Surrogate-model predictions (not first-principles results)

We ran ML-DD-RSH-CAM on an O atom occupying a Sb lattice site in Ca5 Ga2 Sb6 in Pbam (remark: further charges may be stable) and found that its transition level ε(+1/0) measured from the VBM is 0.15 eV. When ZrMo2 on α-Ga2O3(0001) is calculated with ML-r2SCAN with HSE06 band edges (remark: this method failed a lab check), the n-SBH is 0.24 eV. When La1 Na1 S2 in R-3m is calculated with ML-HSEsol, the ε(0) is 14.0. We ran ML-r2SCAN on As1 Ca4 S1 Sb1 in I4mm and found that its CBM effective mass is 0.40 m_e.